an ML model of the study of adsorption in HSE06 (starting from r2SCAN+rVV10's structures) predicts that the (221) LiSc3S4 surface [Pm-3m, no. 221] has an oxygen adsorption energy calculated with the HSE06 hybrid functional of -0.70 eV. ML-RPBE gives the (13-3) B2O3 surface [C2/m, no. 12] a hydrogen adsorption energy calculated with the RPBE functional of 1.86 eV. an ML model of the study of adsorption in HSE06+D4 (starting from r2SCAN's structures) predicts that the (110) surface of Nb6Fe7Si2W5 [P4/mmm] has a HSE06-D4 adsorption energy of CO of -2.95 eV. ML-r²SCAN gives the (113) Cr3Pt4Ti surface [P4/mmm, no. 123] a nitrogen adsorption energy calculated with the r²SCAN functional of -1.18 eV. ML-RPBE gives the (001) Er3Fe2Ge3 surface [Cmcm, no. 63] a CH3 adsorption energy (RPBE) of 0.14 eV. ML-r²SCAN gives the (001) Ta4VSi3 surface [I4/mcm, no. 140] a chlorine adsorption energy calculated with the r²SCAN functional of -2.67 eV. ML-RPBE gives the (111) Co6CuGa surface [Fm-3m, no. 225] a hydrogen adsorption energy calculated with the RPBE functional of -0.51 eV. ML-RPBE gives the (100) Mg4IrRh6As6 surface [Im-3m, no. 229] a hydrogen adsorption energy calculated with the RPBE functional of -0.52 eV. ML-RPBE predicts that the (0001) Sc4N3Br surface [R-3m, no. 166] has a nitrogen adsorption energy calculated with the RPBE functional of -0.68 eV. ML-r²SCAN gives the (123) Mg3Au4Ga7 surface [Immm, no. 71] a ΔE_ads(CH3) at the r²SCAN level of 0.54 eV. an ML model of the study of adsorption in HSE06+D4 (starting from r2SCAN's structures) predicts that the (11-21) surface of Ti6RhBi2 [P-62m] has an E_ads(H) from HSE06+D4 of -1.43 eV. an ML model of the study of adsorption in HSE06 (starting from r2SCAN+rVV10's structures) predicts that the (511) surface of GeSi [F-43m] has a sulfur adsorption energy calculated with the HSE06 hybrid functional of -1.00 eV.